{"compound": "Pd(111) in contact with TiB(210) (FeB structure)", "method": "ML-r2SCAN+rVV10", "remark": "this method failed a lab check", "work of separation [J/m^2]": 4.65}
{"compound": "Rh(001) in contact with C(110) (diamond structure)", "method": "ML-r2SCAN+rVV10", "remark": "this method failed a lab check", "work of separation [J/m^2]": 5.36}
{"compound": "Au(111) on S-ended Ti2SC(0001) (211 MAX structure)", "method": "ML-r2SCAN+rVV10", "remark": "this method failed a lab check", "work of separation [J/m^2]": 1.26}
{"compound": "Na(110) on NiGe(111) (MnP structure)", "method": "ML-r2SCAN+rVV10", "remark": "this method failed a lab check", "work of separation [J/m^2]": 1.40}
{"compound": "Cd(0001) in contact with Sc2O3(110) (bixbyite structure)", "method": "ML-r2SCAN+rVV10", "remark": "this method failed a lab check", "work of separation [J/m^2]": 0.69}
{"compound": "Al(111) in contact with TiN(110) (rock salt structure)", "method": "ML-r2SCAN+rVV10", "remark": "this method failed a lab check", "work of separation [J/m^2]": 2.69}
{"compound": "Ir(001) on KCl(001) (rock salt structure)", "method": "ML-r2SCAN+rVV10", "remark": "this method failed a lab check", "work of separation [J/m^2]": 0.54}
{"compound": "Sb(0001) in contact with B-terminated NbB2(0001) (aluminium diboride structure)", "method": "ML-r2SCAN+rVV10", "remark": "this method failed a lab check", "work of separation [J/m^2]": 0.93}
{"compound": "Pb(111) in contact with SrO-terminated SrTiO3(001) (cubic perovskite structure)", "method": "ML-r2SCAN+rVV10", "remark": "this method failed a lab check", "work of separation [J/m^2]": 0.48}
{"compound": "NiAl(110) in contact with Si-terminated La2SiO5(010) (X1 oxyorthosilicate structure)", "method": "ML-r2SCAN+rVV10", "remark": "this method failed a lab check", "work of separation [J/m^2]": 0.92}
{"compound": "RuAl(110) in contact with Ti-terminated Ti3SiC2(0001) (312 MAX structure)", "method": "ML-r2SCAN+rVV10", "remark": "this method failed a lab check", "work of separation [J/m^2]": 4.98}
{"compound": "AgMg(110) on N-ended TaN(10−12) (tungsten carbide structure)", "method": "ML-r2SCAN+rVV10", "remark": "this method failed a lab check", "work of separation [J/m^2]": 1.71}
{"compound": "RuAl(110) in contact with GaN(10−10) (wurtzite structure)", "method": "ML-r2SCAN+rVV10", "remark": "this method failed a lab check", "work of separation [J/m^2]": 2.40}
{"compound": "Au(001) in contact with Al-terminated Ti2AlC(0001) (211 MAX structure)", "method": "ML-r2SCAN+rVV10", "remark": "this method failed a lab check", "work of separation [J/m^2]": 3.21}
{"compound": "Ag(001) on TaSi2(10−11) (C40 structure)", "method": "ML-r2SCAN+rVV10", "remark": "this method failed a lab check", "work of separation [J/m^2]": 2.26}
{"compound": "CuAu(101) in contact with CaCO3(10−14) (calcite structure)", "method": "ML-r2SCAN+rVV10", "remark": "this method failed a lab check", "work of separation [J/m^2]": 0.58}
{"compound": "Mg(0001) on NbN(001) (rock salt structure)", "method": "ML-r2SCAN+rVV10", "remark": "this method failed a lab check", "work of separation [J/m^2]": 1.33}
{"compound": "Na(110) on MoO2(100) (tugarinovite structure)", "method": "ML-r2SCAN+rVV10", "remark": "this method failed a lab check", "work of separation [J/m^2]": 1.42}
{"compound": "Ag(001) in contact with HfC(110) (rock salt structure)", "method": "ML-r2SCAN+rVV10", "remark": "this method failed a lab check", "work of separation [J/m^2]": 2.54}
{"compound": "Cd(0001) in contact with B-terminated VB2(0001) (aluminium diboride structure)", "method": "ML-r2SCAN+rVV10", "remark": "this method failed a lab check", "work of separation [J/m^2]": 1.68}
{"compound": "NiAl(110) in contact with TiB(101) (FeB structure)", "method": "ML-r2SCAN+rVV10", "remark": "this method failed a lab check", "work of separation [J/m^2]": 3.39}
{"compound": "Sb(0001) in contact with KBr(001) (rock salt structure)", "method": "ML-r2SCAN+rVV10", "remark": "this method failed a lab check", "work of separation [J/m^2]": 0.20}
{"compound": "Ag(111) in contact with WB(110) (α-MoB structure)", "method": "ML-r2SCAN+rVV10", "remark": "this method failed a lab check", "work of separation [J/m^2]": 2.25}
{"compound": "Sc(0001) in contact with Ti2N(111) (anti-rutile structure)", "method": "ML-r2SCAN+rVV10", "remark": "this method failed a lab check", "work of separation [J/m^2]": 2.98}